monoclinic Li₃Ti₄CoSi₄Ni₄ (space group P2₁) by ML-r²SCAN shifted to the HSE06 gap → 589 nm absorption coefficient due to k-conserving transitions 53.2 per μm
cubic CaV₂Al₂₀ (space group Fd3̄m) by ML-r²SCAN → plasmonic figure of merit −ε′/ε″ at 633 nm 0.41
orthorhombic Na₂MnFe₂P₄O₁₅ (space group C222₁) by ML-r²SCAN+U → maximum sphere-projected spin moment 4.13 Bohr magnetons
monoclinic lanthanum(III) phosphate (LaPO₄) (space group P2₁/c) by ML-HSE06 → α_e 7.8 Å³ per formula unit